Machine-learning estimates, not calculations

{"compound": "silicon", "system": "Se on Si's site next to interstitial Co", "method": "ML-estimated HSE06", "pair binding energy at total charge 0 [eV]": 0.63}
{"compound": "monoclinic HfO2", "system": "La_Hf-F_i pair", "method": "ML-HSE06", "binding energy for La_Hf(-1) + F_i(-1) → La_Hf–F_i(-2) [eV]": 0.43}
{"compound": "YOF", "system": "interstitial Sb atom in the -1 charge state, rhombohedral", "method": "ML-predicted r2SCAN", "migration energy [eV]": 1.58}
{"compound": "bixbyite Y2O3", "system": "substitutional boron on the yttrium sublattice next to a H_i interstitial", "method": "ML-predicted HSE06", "remark": "shallow levels aren't counted", "transition level below conduction band (-1/-2) [eV]": 0.22}
{"compound": "alpha-GaN", "system": "complex of Hf in place of one Ga atom and Mn in place of one Ga atom", "method": "ML-predicted HSE06", "binding energy for Hf_Ga(+1) + Mn_Ga(0) → Hf_Ga–Mn_Ga(+1) [eV]": 0.22}
{"compound": "α-quartz SiO2", "system": "Ca on Si's site next to interstitial Cu", "method": "ML-HSE06", "pair binding energy (Ca_Si(-2) + Cu_i(+1) → Ca_Si–Cu_i(-1)) [eV]": 2.92}
{"compound": "MgO", "space_group": "Fm-3m", "system": "titanium in place of one magnesium atom beside hafnium substituting for magnesium", "method": "ML-HSE06", "binding energy at E_F = mid-gap [eV]": -0.73}
{"compound": "cuprite Cu2O", "system": "complex of one Cr atom in an interstitial position and one Be atom in place of a host Cu atom at nearest-neighbour separation", "method": "estimated HSE06", "binding energy (positive if they attract) (Be_Cu(+1) + Cr_i(+1) → Be_Cu–Cr_i(+2)) [eV]": 0.06}
{"compound": "ZrSiO4", "space_group": "I41/amd", "system": "1NN complex of one Fe atom in place of a host Zr atom with a single La atom replacing Zr", "method": "ML-predicted HSE06", "remark": "shallow levels aren't counted", "transition level above valence band (+1/0) [eV]": 0.48}
{"compound": "β-Si3N4", "system": "Nb occupying one Si site immediately neighbouring a single Si atom replacing N", "method": "ML-HSE06", "remark": "shallow levels aren't counted", "E(-3/-4) − E_VBM [eV]": 5.66}
{"compound": "wurtzite AlN", "system": "vacancy on the N sublattice with the Cr interstitial as its nearest neighbour", "method": "surrogate HSE06", "binding energy (positive if they attract) (v_N(-1) + Cr_i(0) → v_N–Cr_i(-1)) [eV]": 3.21}
{"compound": "zinc-blende InP", "system": "nearest-neighbor pair of a Li_i interstitial and Hf in place of one In atom", "method": "surrogate HSE06", "binding energy of the pair in charge state +2 [eV]": -0.35}
{"compound": "monoclinic ZrO2", "system": "Mn at an interstitial site in the first coordination shell of F at an interstitial site", "method": "ML-predicted HSE06", "binding energy (positive if they attract) (F_i(-1) + Mn_i(+2) → F_i–Mn_i(+1)) [eV]": 0.77}
{"compound": "2H-WS2", "system": "Al-on-W substitution immediately neighbouring the Li interstitial", "method": "surrogate HSE06", "binding energy (positive if they attract) (Al_W(-2) + Li_i(+1) → Al_W–Li_i(-1)) [eV]": 1.05}
{"compound": "tetragonal SrTiO3", "system": "nearest-neighbour configuration of the Be interstitial and Li at an interstitial site", "method": "ML-HSE06", "energy lowering upon pairing, Be_i(+2) + Li_i(+1) → Be_i–Li_i(+3) [eV]": -0.03}
{"compound": "diamond", "system": "S_C-Fe_i complex", "method": "surrogate HSE06", "remark": "shallow levels aren't counted", "+1/0 charge-state transition energy above the VBM [eV]": 2.85}
{"compound": "wurtzite BeO", "space_group": "P63mc", "system": "Mg_Be-Zn_Be complex", "method": "ML-HSE06", "binding energy for Mg_Be(0) + Zn_Be(+1) → Mg_Be–Zn_Be(+1) [eV]": 0.14}
{"compound": "bixbyite Sc2O3", "system": "C atom occupying an O site paired with a Mg_Sc substitution", "method": "surrogate HSE06", "remark": "shallow levels aren't counted", "transition level above valence band (+5/+3) [eV]": 2.38}
{"compound": "h-BN", "space_group": "P63/mmc", "system": "Ga on the N site next to Re replacing a B atom", "method": "surrogate HSE06", "remark": "shallow levels aren't counted", "thermodynamic charge transition level (-1/-2) from the valence band [eV]": 5.31}
{"compound": "beta-Ga2O3", "space_group": "C2/m", "system": "Na on Ga's site next to interstitial H", "method": "estimated HSE06", "association energy for Na_Ga(-2) + H_i(+1) → Na_Ga–H_i(-1) [eV]": 1.4}
{"compound": "α-Al2O3", "space_group": "R-3c", "system": "C_O-Fe_Al complex", "method": "ML-estimated HSE06", "remark": "shallow levels aren't counted", "ε(-2/-3) referenced to the valence band edge [eV]": 5.89}
{"compound": "GaSb", "space_group": "F-43m", "system": "+1 state of the Pt interstitial, zinc-blende", "method": "ML-r2SCAN", "kinetic barrier to long-range diffusion [eV]": 0.38}
{"compound": "SiC", "space_group": "F-43m", "system": "interstitially diffusing In carrying total charge +1, 3C", "method": "ML-estimated HSE06", "migration barrier [eV]": 2.28}
{"compound": "Hf0.5Zr0.5O2 in hafnia's polar orthorhombic form, with Hf and Zr in alternate (001) planes", "system": "Ga_Zr substitutional defect immediately neighbouring a single Li interstitial", "method": "estimated HSE06", "fixed-charge binding energy for Ga_Zr(-1) + Li_i(+1) → Ga_Zr–Li_i(0) [eV]": 0.7}
{"compound": "zinc-blende GaAs", "system": "Cr_i-K_i pair", "method": "ML-estimated HSE06", "association energy for Cr_i(+1) + K_i(+1) → Cr_i–K_i(+2) [eV]": -0.12}
{"compound": "rutile TiO2", "system": "Ti monovacancy immediately neighbouring interstitial Na", "method": "ML-HSE06", "remark": "shallow levels aren't counted", "transition level above valence band (+1/-1) [eV]": 1.2}
{"compound": "fluorite CaF2", "system": "empty Ca lattice site as a nearest neighbour of one Ni atom in an interstitial position", "method": "ML-predicted HSE06", "defect-pair binding energy for v_Ca(-2) + Ni_i(+2) → v_Ca–Ni_i(0) [eV]": 3.28}
{"compound": "ZnTe", "space_group": "F-43m", "system": "Sc on Zn's site next to Si on Zn's site", "method": "ML-HSE06", "binding energy at E_F = mid-gap [eV]": 0.04}
{"compound": "bulk 2H-MoS2", "system": "Co at an interstitial site adjacent to the Cl_S substitutional defect", "method": "ML-HSE06", "remark": "shallow levels aren't counted", "E(+1/0) − E_VBM [eV]": 0.94}
{"compound": "AlAs", "space_group": "F-43m", "system": "nickel migration by the interstitial mechanism, zinc-blende, charge +1", "method": "estimated HSE06", "migration enthalpy [eV]": 0.32}
{"compound": "crystalline InGaZnO4, with Ga and Zn ordered in rows", "system": "complex of an interstitial Be atom and the Co interstitial at nearest-neighbour separation", "method": "ML-estimated HSE06", "complex binding energy, Be_i(+2) + Co_i(+3) → Be_i–Co_i(+5) [eV]": -1.43}
{"compound": "hexagonal La2O3", "space_group": "P-3m1", "system": "complex of one C atom in place of a host O atom and one Cl atom in place of a host O atom at nearest-neighbour separation", "method": "ML-predicted HSE06", "binding energy of the +7 complex [eV]": -0.18}